ML estimates for known or invented materials (not first-principles results):

* orthorhombic Nb4Os5RuPt4 (space group Cmmm), (131)-oriented surface: ML-r2SCAN meta-GGA γ_surf 2.7 J/m^2